ML estimates for known or invented materials:

With ML-r²SCAN, we obtain for Ba5BiSi2 (#140) a speed of longitudinal sound waves of 3.13 km/s.
With ML-r²SCAN, we obtain for Pr2IrZn (#225) an atomisation energy per atom of 4.65 eV/atom.
Calculations on amorphous zirconium zinc indium oxide (Zr0.45Zn0.31In0.24O1.57) with ML-r2SCAN with HSE06's shift (remark: a learned potential made the glass; this method failed a lab check) yield a refractive index at 633 nm of 2.107.
Calculations on Ca9Sn8Ir6Pt2Au27 (#12) with ML-r²SCAN yield an ε″ (interband, 2 eV) of 18.1.